Values estimated by a neural network for materials that may not exist:

[ML-r²SCAN] lithium tetrachlorogallate (LiGaCl4) in P2_1/c: high-frequency dielectric constant = 2.68
[ML-r2SCAN+rVV10 and HSE06] C8H8Br2CoN4 in I4_122: ε(0) = 4.13
[ML-r2SCAN with HSE06 band edges] lanthanum calcium oxyborate (Ca4LaO(BO3)3) in Cm, N_{O} defect (remark: further charges may be stable): acceptor ionization energy (0/−1) = 2.58 eV
[ML-r²SCAN] CdZnSe2 in P3, temp. 300 K: isotope-pure lattice thermal conductivity (LTC) = 4.5 W/m·K